{"compound": "K2NaGaO3", "space_group": "Cmme, orthorhombic", "method": "ML-r2SCAN shifted to the HSE06 gap", "limiting efficiency of a 0.5-micrometre-thick solar cell based on the direct absorption spectrum [%]": 0.0}